Crystal & Symmetry & Method & Ionization energy [eV] \\
\hline
tetragonal O6 Si1 Sn2 (100) & P4$_2$/m, no. 84 & ML-r2SCAN+rVV10 & 8.01 \\